Estimates, from a fitted model

# ML-estimated lattice constant c [ångströms]; ML-estimated thermal conductivity [W/(m K)]; ML-estimated formation enthalpy [eV/atom]; ML-estimated Debye temperature [K]
Ca3GeTe4 (P4/mmm): 9.41 1.26 -1.4 229
PrNi4Zn0.08Ga0.92 (P6/mmm): 5.45 17.2 -0.44 346
Eu2Mn3Cu9P7 (P-6): 3.843 3.29 -0.52 304
Ni9Te5Ca6O30 (P6_322): 11.12 4.75 -1.9 484
Ba0.02Sr0.98Ni1.97Os2 (I4/mmm): 10.28 12.1 0.05 238
Ta4.861Ti0.2Ge2.356Al0.583 (P63/mcm): 5.85 7.4 -0.39 315
Ca0.9Pd13.1As7 (P-6): 4.427 11.5 -0.53 226
Li2GaK4ClO4 (P4/nmm): 8.24 1.46 -2.0 346
Nd2Ge2O7 (P41): 9.50 1.93 -2.9 432
LiTe2Nd (I-4m2): 15.45 1.35 -1.5 199
LiZn0.95Co0.05FeF6 (P4_2/mnm): 9.55 3.03 -2.7 443
Sr8Sb4H2O (I4/mmm): 17.56 1.26 -1.3 231
K3P2Au3 (R-3m): 20.32 1.19 -0.46 165
kesterite-type Cu2NiGeS4: 9.98 3.01 -0.44 328
CeGa5Sb (R-3): 12.41 14.0 -0.44 258
Mg(CuIn)6 (P6/mmm): 6.61 57 -0.09 267
Co4SiO4 (P63mc): 7.46 3.43 -1.6 481
TbMn11Co (I4/mmm): 5.35 4.85 -0.09 397
Tm12Hf3.7Rh1.3 (I4/mmm): 9.91 1.23 -0.25 189
LaBCoN (P4/nmm): 8.83 14.6 -1.0 434
Si4C3Ir7 (P6_3/m): 5.56 17.1 -0.31 281
Li0.67Co0.95Ni0.05O2 (R-3m): 14.65 6.2 -1.6 493
Fe0.33V0.85Ta0.15Se2 (P-3m1): 8.90 2.20 -0.8 251
Ba0.83V1.17CSe (P6_3/mmc): 13.18 2.44 -0.9 290
NdCrPO (P4/nmm): 8.84 3.92 -2.0 312
FeAsOsO (P4/nmm): 7.54 6.1 -0.63 301
TmHf2Rh3 (P6/mmm): 5.61 22.4 -0.9 270
TmAlCu (P-62m): 4.273 23.6 -0.47 304
LuSi2Sn (P63/mmc): 10.46 27.5 -0.41 294
BaHg2As2 (I4/mmm): 11.70 1.23 -0.51 176
Ca0.7Fe1.77P0.3Ru0.27Ni0.96 (I-4): 5.31 12.6 -0.23 352
CaCo2Sb2 (P-3m1): 8.93 14.0 -0.45 257